These calculated values have been blurred a little, so none is exact

4H-SiC, S_C substitution paired with an O_i interstitial
functional: approximate HSE06
neutral complex dissociation energy: 2.32 eV

crystalline InGaZnO4, with Ga and Zn ordered in rows, N-on-O substitution paired with a vacant Ga site at nearest-neighbour distance
functional: approximate HSE06
remark: the host may rearrange around N_O–v_Ga(+2); the host may rearrange around v_Ga(0); v_Ga can rearrange into a lower defect
binding energy (positive if they attract) (Fermi level at mid-gap): 4.56 eV

m-HfO2, Ba substituting for Hf adjacent to Ta substituting for Hf
functional: approximate HSE06
remark: the host may rearrange around Ba_Hf–Ta_Hf(+2); a lower state of Ba_Hf–Ta_Hf(+2) may be missing; the host may rearrange around Ba_Hf(+1); a lower state of Ba_Hf(+1) may be missing
binding energy (positive if they attract) (Ba_Hf(+1) + Ta_Hf(+1) → Ba_Hf–Ta_Hf(+2)): -0.02 eV

bixbyite Y2O3, Si occupying one Y site with the Si_Y substitutional defect as its nearest neighbour
functional: approximate HSE06
fixed-charge binding energy for Si_Y(+1) + Si_Y(+1) → Si_Y–Si_Y(+2): 0.43 eV

2H-MoS2, F occupying one S site as a nearest neighbour of the O-on-S substitution
functional: approximate HSE06
binding energy for all-neutral constituents: 0.38 eV

alpha-quartz SiO2, Hf on the Si site paired with a missing O atom
functional: approximate HSE06
remark: Hf_Si–v_O(+2) may not be converged
binding energy at E_F = the valence band's top: 1.64 eV

tetragonal SrTiO3, single F atom replacing O paired with the Ti monovacancy at nearest-neighbour distance
functional: approximate HSE06
remark: sensitive to the host's soft mode; the perfect host can distort, which the reference lacks; the host may rearrange around F_O–v_Ti(+1); F_O–v_Ti can rearrange into a lower defect; the host may rearrange around v_Ti(0); v_Ti can rearrange into a lower defect
binding energy evaluated at the host's own trapped hole's level: 0.29 eV

alpha-CaF2, La replacing a Ca atom next to a F vacancy
functional: approximate HSE06
complex binding energy for total charge +1: 0.01 eV

quartz-type GeO2, P substituting for Ge immediately neighbouring the Al-on-Ge substitution
functional: approximate HSE06
energy released by the reaction Al_Ge(0) + P_Ge(+1) → Al_Ge–P_Ge(+1): 0.82 eV

germanium, Al in place of one Ge atom paired with Al substituting for Ge
functional: approximate HSE06
fixed-charge binding energy for Al_Ge(-1) + Al_Ge(-1) + h⁺ → Al_Ge–Al_Ge(-1): -0.62 eV

β-Ga2O3, vacancy on the Ga sublattice next to a single Ti atom replacing Ga
functional: approximate HSE06
remark: v_Ga can rearrange into a lower defect
energy lowering upon pairing, Ti_Ga(+1) + v_Ga(-3) → Ti_Ga–v_Ga(-2): 1.44 eV

α-Al2O3, Ti occupying one Al site immediately neighbouring a single Ga atom replacing Al
functional: approximate HSE06
binding energy (positive if they attract) (Ga_Al(0) + Ti_Al(0) → Ga_Al–Ti_Al(0)): 0 eV

hexagonal GaN, Al atom occupying a Ga site paired with a missing Ga atom
functional: approximate HSE06
neutral complex dissociation energy: 0.07 eV

beta-Si3N4, complex of one P atom in place of a host Si atom and the V_N defect at nearest-neighbour separation
functional: approximate HSE06
remark: P_Si–v_N can rearrange into a lower defect
binding energy associated with P_Si(+1) + v_N(+1) → P_Si–v_N(+2): -0.19 eV

zinc-blende GaAs, In on the Ga sublattice adjacent to the Ga monovacancy
functional: approximate HSE06
remark: In_Ga–v_Ga can rearrange into a lower defect; v_Ga can rearrange into a lower defect
Fermi-level-dependent binding energy at mid-gap: 0.4 eV

silicon, extra, interstitial F atom paired with a H interstitial
functional: approximate HSE06
energy released by the reaction F_i(+1) + H_i(-1) → F_i–H_i(0): 1.35 eV